PdRhO4 [P2/m, monoclinic] was studied in ML-r²SCAN+rVV10, where its mean sound speed equals 3.86 km/s. Within ML-r²SCAN, RuZn [P-6m2, hexagonal] is found to have a mean sound speed of 3.08 km/s. Within ML-r²SCAN, MgH4Ge4O6 [C2/c] is found to have a mean sound speed of 2.42 km/s. Within ML-r²SCAN, Ca2Ga2Pd3Pt2Au3 [Pn-3m, cubic] is found to have a mean sound speed of 1.89 km/s. Within ML-r²SCAN+rVV10, BiRhGe [P4/nmm, tetragonal] is found to have a mean sound speed of 1.97 km/s. Ca2La2H8Rh [Pmn21] was studied in ML-r²SCAN, where its mean sound speed equals 2.99 km/s. Within ML-r²SCAN+rVV10, Y3Ga2Te [P63/mmc] is found to have a mean sound speed of 2.91 km/s. Within ML-r²SCAN, Li2F3 [Imm2] is found to have a mean sound speed of 3.09 km/s.